- Ba3Nd4O9 [P-3m1]: ML-DFT-r2SCAN E_form -3.33 eV atom⁻¹